Formula & Functional & Remark & Conduction-band edge of the second layer above that of the first layer [eV] \\
\hline
InGaP (43.75% In)/AlGaAs (68.75% Al) heterojunction (substrate: GaAs(001)) & ML-HSE06 with spin–orbit coupling & this method failed a lab check & 0.08 \\
Zn₀.₁₂₅Mg₀.₈₇₅S₀.₈₇₅Se₀.₁₂₅/GeSn (6.25% Sn) heterojunction (substrate: Si₀.₉₀₆₂₅Ge₀.₀₉₃₇₅(001)) & ML-HSE06 with spin–orbit coupling & this method failed a lab check & -0.37 \\
AlAsSb (75% Sb)/InP heterojunction (substrate: GaSb(001)) & ML-HSE06 with spin–orbit coupling & this method failed a lab check & -0.80 \\
SiGe (81.25% Ge)/SiGe (93.75% Ge) heterojunction (substrate: Si₀.₇₅Ge₀.₂₅(001)) & ML-HSE06 with spin–orbit coupling & this method failed a lab check & 0.05 \\
ZnO/InAlN (37.5% In) heterojunction (substrate: GaN(0001)) & ML-HSE06 with spin–orbit coupling & this method failed a lab check & -0.01 \\
ZnS0.875Te0.125/Al0.3125Ga0.6875As0.875P0.125 on GaAs(001) & ML-HSE06 with spin–orbit coupling & this method failed a lab check & 0.23 \\
AlAs0.875Sb0.125/AlSb on InP(001) & ML-HSE06 with spin–orbit coupling & this method failed a lab check & 0.26 \\
MgSSe (12.5% Se)/GeSn (3.125% Sn) heterojunction (substrate: Ge(110)) & ML-HSE06 with spin–orbit coupling & this method failed a lab check & -0.54 \\
ZnCdS (56.25% Zn)/In₀.₁₂₅Al₀.₁₈₇₅Ga₀.₆₈₇₅Sb heterojunction (substrate: GaAs(001)) & ML-HSE06 with spin–orbit coupling & this method failed a lab check & 0.25 \\
InGaSb (12.5% In)/Cd₀.₆₈₇₅Mg₀.₃₁₂₅S₀.₇₅Te₀.₂₅ heterojunction (substrate: In₀.₇₅Al₀.₂₅As(001)) & ML-HSE06 with spin–orbit coupling & this method failed a lab check & -0.33 \\
In0.9375Al0.0625As/AlSb on AlAs0.9375Sb0.0625(001) & ML-HSE06 with spin–orbit coupling & this method failed a lab check & 0.63 \\
GaAs0.875Sb0.125/InP on GaSb(001) & ML-HSE06 with spin–orbit coupling & this method failed a lab check & 0.29 \\
SiGe (9.375% Ge)/SiGe (21.875% Ge) heterojunction (substrate: Si(001)) & ML-HSE06 with spin–orbit coupling & this method failed a lab check & 0.04 \\
In₀.₅Ga₀.₅As₀.₃₁₂₅P₀.₆₈₇₅/InGaAs (62.5% In) heterojunction (substrate: InAs(001)) & ML-HSE06 with spin–orbit coupling & this method failed a lab check & -0.37 \\
AlAsSb (43.75% Sb)/AlGaAs (31.25% Al) heterojunction (substrate: AlP₀.₇₅Sb₀.₂₅(001)) & ML-HSE06 with spin–orbit coupling & this method failed a lab check & 0.21 \\
Si0.8125Ge0.1875/Si0.875Sn0.125 on Ge0.9Sn0.1(001) & ML-HSE06 with spin–orbit coupling & this method failed a lab check & 0.13 \\
HgZnS (56.25% Hg)/Al₀.₇₅Ga₀.₂₅As₀.₈₇₅P₀.₁₂₅ heterojunction (substrate: Ge(110)) & ML-HSE06 with spin–orbit coupling & this method failed a lab check & 1.14 \\
InAlP (56.25% In)/In₀.₈₁₂₅Ga₀.₁₈₇₅As₀.₁₈₇₅P₀.₈₁₂₅ heterojunction (substrate: InP(001)) & ML-HSE06 with spin–orbit coupling & this method failed a lab check & -0.45 \\
AlAsP (68.75% P)/In₀.₈₇₅Ga₀.₁₂₅As₀.₈₇₅P₀.₁₂₅ heterojunction (substrate: Al₀.₇₅Ga₀.₂₅P(001)) & ML-HSE06 with spin–orbit coupling & this method failed a lab check & -0.30 \\
In0.4375Al0.5625As0.625Sb0.375/Al0.6875Ga0.3125P0.1875Sb0.8125 on InP(001) & ML-HSE06 with spin–orbit coupling & this method failed a lab check & 0.17 \\
In0.25Al0.75Sb/InAs on GaSb(001) & ML-HSE06 with spin–orbit coupling & this method failed a lab check & -1.40 \\
AlAsP (43.75% P)/AlGaAs (87.5% Al) heterojunction (substrate: In₀.₆₂₅Al₀.₃₇₅As(001)) & ML-HSE06 with spin–orbit coupling & this method failed a lab check & 0.24 \\
Hg0.3125Zn0.6875Se0.875Te0.125/In0.0625Al0.5625Ga0.375As0.875P0.125 on InAs(001) & ML-HSE06 with spin–orbit coupling & this method failed a lab check & 0.61 \\
InP/Cd₀.₄₃₇₅Mg₀.₅₆₂₅S₀.₆₂₅Se₀.₃₇₅ heterojunction (substrate: AlAs₀.₁₂₅Sb₀.₈₇₅(001)) & ML-HSE06 with spin–orbit coupling & this method failed a lab check & 0.43 \\